Machine-learning estimates for known or invented materials:

ML-r²SCAN run on Ca1 Cu10 Pd2 in Fmmm, orthorhombic finished: plasma energy = 5.25 eV
ML-r2SCAN+rVV10 run on Ag1 O2 Te1 in Pmn21, orthorhombic finished: plasma energy = 2.80 eV
ML-r²SCAN run on B1 Mn2 Pt6 in P4/mmm, tetragonal finished: plasma energy = 4.37 eV
ML-r²SCAN run on Sc2NiPt7Rh8 in P4/mmm finished: plasma energy = 4.74 eV
ML-r²SCAN run on Mg2SiAg in Pmc21 finished: plasma energy = 4.94 eV
ML-r²SCAN run on Zr5RhPt2 in Pbam finished: plasma energy = 2.67 eV
ML-r²SCAN run on Ac3 Cu8 S4 Te2 in R-3, rhombohedral finished: plasma energy = 2.04 eV
ML-r²SCAN run on Ti2Pt3 in P4/nmm finished: plasma energy = 3.82 eV